Values estimated by a neural network for real and hypothetical materials.

orthorhombic intermetallic BaSr₂Al₂ [No. 36] by ML-r²SCAN+rVV10 -> width of the hyperbolic frequency range 0.000 eV